Estimates for ideal, clean interfaces

* cubic SnF3(100)/tetragonal Ba2CaWO6(110) stack: ML-predicted r2SCAN+rVV10 ideal work of separation 1.51 J m⁻²
* cubic Si(110)/orthorhombic ZrGeTe4(010) stack: ML-predicted r2SCAN+rVV10 ideal work of separation 0.8 J m⁻²
* cubic TbAs(100)/cubic MgPd(110) stack: ML-predicted r2SCAN+rVV10 ideal work of separation 1.5 J m⁻²
* tetragonal CrO2(110)/orthorhombic Fe3C(010) stack: ML-predicted r2SCAN+rVV10 ideal work of separation 2.78 J m⁻²
* orthorhombic V3B4(001)/tetragonal InGaSb2(112) [zincblende (110)] stack: ML-predicted r2SCAN+rVV10 (remark: this method failed a lab check: work of separation) ideal work of separation 2.52 J m⁻²
* cubic YSe(100)/tetragonal LaOBr(001) stack: ML-predicted r2SCAN+rVV10 (remark: this method failed a lab check: work of separation) ideal work of separation 0.76 J m⁻²
* tetragonal MgH2(100)/rhombohedral KTbS2(10-14) stack: ML-predicted r2SCAN+rVV10 ideal work of separation 0.51 J m⁻²
* CdF2(111) with a Pt(001) overlayer: ML-predicted r2SCAN+rVV10 (remark: this method failed a lab check: a work of adhesion's change between two substrates) ideal work of separation 0.73 J m⁻²